Predictions of a model fitted to DFT (not simulated directly):

At the ML-r²SCAN+rVV10 with HSE06 band edges level, Mg_{Al} in ordered AgIn0.5Al0.5Se2 in I-4, No. 82 (optimal growth conditions for forming the defect) (remark: further charges may be stable) shows a defect formation energy at the valence band maximum (q = -1) of 1.20 eV. According to ML-r²SCAN with HSE06 band edges, H vacancy in C13H11N3O3 in Pc (in the growth that favours it most) (remark: further charges may be stable) has a defect formation energy at the valence band maximum (q = -1) of 3.67 eV. According to ML-r²SCAN with HSE06 band edges, C_{Se} in CsAsSe3 in C2/m, No. 12 (optimal growth conditions for forming the defect) (remark: further charges may be stable) has a defect formation energy at the valence band maximum (q = -1) of 5.00 eV. According to ML-r²SCAN+rVV10 with HSE06 band edges, Nb on Mo's site in Ge2Mo3S10 in R3m (in the growth that favours it most) (remark: further charges may be stable) has a defect formation energy at the valence band maximum (q = -1) of 0.60 eV. At the ML-r²SCAN with HSE06 band edges level, Fe_{Ta} in Ag3TaTe3Se in Pmn21, No. 31 (optimal growth conditions for forming the defect) (remark: further charges may be stable) shows a defect formation energy at the valence band maximum (q = -1) of 1.59 eV. According to ML-r²SCAN with HSE06 band edges, O on As's site in Ca5Ga2As6 in Pbam (in the growth that favours it most) (remark: further charges may be stable) has a defect formation energy at the valence band maximum (q = -1) of 2.00 eV. According to ML-r²SCAN with HSE06 band edges, v_{Ba} in Ba2YInTe5 in Cmc21, No. 36 (optimal growth conditions for forming the defect) (remark: further charges may be stable) has a defect formation energy at the valence band maximum (q = -1) of 2.21 eV. At the ML-r²SCAN+rVV10 with HSE06 band edges level, Mg_{Al} in AuAlTe2 in Ibam, No. 72 (optimal growth conditions for forming the defect) (remark: further charges may be stable) shows a defect formation energy at the valence band maximum (q = -1) of 1.32 eV. At the ML-r²SCAN+rVV10 with HSE06 band edges level, Sn_{i} in SnO in Pca21, No. 29 (optimal growth conditions for forming the defect) (remark: further charges may be stable) shows a defect formation energy at the valence band maximum (q = -1) of 4.59 eV. According to ML-r²SCAN+rVV10 with HSE06 band edges, Pt_{i} in PtS2 in R-3m, No. 166 (optimal growth conditions for forming the defect) (remark: further charges may be stable) has a defect formation energy at the valence band maximum (q = -1) of 3.41 eV. According to ML-r²SCAN with HSE06 band edges, Fe_{Mg} in MgAl2C2 in P-3m1, No. 164 (optimal growth conditions for forming the defect) (remark: further charges may be stable) has a defect formation energy at the valence band maximum (q = -1) of 3.66 eV. At the ML-r²SCAN with HSE06 band edges level, F_{Se} in ullmannite-type BiIrSe (optimal growth conditions for forming the defect) (remark: further charges may be stable) shows a defect formation energy at the valence band maximum (q = -1) of 3.66 eV. At the ML-r²SCAN with HSE06 band edges level, Sb_{Ge} in BGO (Bi4Ge3O12) (optimal growth conditions for forming the defect) (remark: further charges may be stable) shows a defect formation energy at the valence band maximum (q = -1) of 3.96 eV. According to ML-r²SCAN with HSE06 band edges, Se on S's site in Cu2HgGeS4 in Pmn21 (in the growth that favours it most) (remark: further charges may be stable) has a defect formation energy at the valence band maximum (q = -1) of 2.06 eV. According to ML-r²SCAN with HSE06 band edges, S vacancy in CeAl2S4 in P4/nnc (in the growth that favours it most) (remark: further charges may be stable) has a defect formation energy at the valence band maximum (q = -1) of 4.75 eV. At the ML-r²SCAN with HSE06 band edges level, Pb_{B} in B6HfO8(PO4)2 in C2, No. 5 (optimal growth conditions for forming the defect) (remark: further charges may be stable) shows a defect formation energy at the valence band maximum (q = -1) of 5.79 eV. According to ML-r²SCAN with HSE06 band edges, Sc_{Y} in Y3ScO6 in Cmc21, No. 36 (optimal growth conditions for forming the defect) (remark: further charges may be stable) has a defect formation energy at the valence band maximum (q = -1) of 5.45 eV. According to ML-r²SCAN with HSE06 band edges, P on Si's site in Bi12SiO20 in I23 (in the growth that favours it most) (remark: further charges may be stable) has a defect formation energy at the valence band maximum (q = -1) of 4.28 eV. At the ML-r²SCAN+rVV10 with HSE06 band edges level, S_{Bi} in Ca4Bi2S in I-43m, No. 217 (optimal growth conditions for forming the defect) (remark: further charges may be stable) shows a defect formation energy at the valence band maximum (q = -1) of 2.88 eV. At the ML-r²SCAN with HSE06 band edges level, interstitial H in Ga3AlP4 in P-43m (in the growth that favours it most) (remark: further charges may be stable) shows a defect formation energy at the valence band maximum (q = -1) of 3.60 eV. According to ML-r²SCAN with HSE06 band edges, Mg_{In} in PtIn6Ge2O9 in Fm-3m, No. 225 (optimal growth conditions for forming the defect) (remark: further charges may be stable) has a defect formation energy at the valence band maximum (q = -1) of 2.78 eV. According to ML-r²SCAN with HSE06 band edges, Ge_{La} in La3AuGeS7 in P63, No. 173 (optimal growth conditions for forming the defect) (remark: further charges may be stable) has a defect formation energy at the valence band maximum (q = -1) of 2.16 eV. At the ML-r²SCAN with HSE06 band edges level, Mg_{Ba} in BaMg2(AsO4)2 in P-1, No. 2 (optimal growth conditions for forming the defect) (remark: further charges may be stable) shows a defect formation energy at the valence band maximum (q = -1) of 6.85 eV. At the ML-r²SCAN+rVV10 with HSE06 band edges level, In_{Sb} in Sb2Te3 in R-3m, No. 166 (optimal growth conditions for forming the defect) (remark: further charges may be stable) shows a defect formation energy at the valence band maximum (q = -1) of 0.29 eV.